Machine-learning estimates, not calculations

According to ML-HSE, Hf on B's site next to Mg on B's site in h-BN in P63/mmc has a binding energy Eb for (Hf_{B}–Mg_{B})′ formed from Hf_{B}× + Mg_{B}′ (positive if bound) of 0.96 eV. At the ML-predicted HSE level, substitutional Ge on the Si site neighboring substitutional S on the Si site in 4H-SiC in No. 186 shows a binding energy Eb for (Ge_{Si}–S_{Si})× formed from Ge_{Si}× + S_{Si}× (positive if bound) of 0.04 eV. According to surrogate HSE, the Be interstitial neighboring the Cu interstitial in α-SnO in No. 129 has a binding energy Eb for (Beᵢ–Cuᵢ)• formed from Beᵢ•• + Cuᵢ• + 2 e⁻ (positive if bound) of -0.13 eV. At the ML-HSE level, substitutional P on the Al site neighboring a missing As atom in cubic AlAs shows a binding energy Eb for neutral defects (positive if bound) of 1.7 eV.